Every entry in this file is a machine-learned estimate of what the listed functional would return, not a calculated or measured result. Some random noise has been added.

The interfacial work of separation (both surfaces relaxed, impurity retained by the one that binds it more strongly) obtained with ML-estimated DFT (r2SCAN) for Cu3Au(111) on C49-structured TiSi2(111) with an amount of Mn equivalent to 0.12 ML where the two meet (remark: not checked against measurements) is 2.3 J m⁻².
ML-estimated DFT (r2SCAN) puts the best-site segregation energy for an interface between Pt2Sn3 and Si(110) containing an extra O atom between lattice sites (remark: an idealized interface) at -0.9 eV.
Applied to an interface between ScIr2 and SiGe(110) containing a single Mo interstitial (remark: an idealized interface), ML-estimated DFT (r2SCAN) gives the interfacial segregation energy (energy at the preferred interface site, taking the semiconductor interior as zero) as -1.93 eV.
Applied to CuAu(101)/Hf-terminated HfB2(0001) with Cr at 0.33 monolayer coverage between film and substrate (remark: not checked against measurements), ML-estimated DFT (r2SCAN) gives the interfacial work of separation as about 3.21 J m⁻².
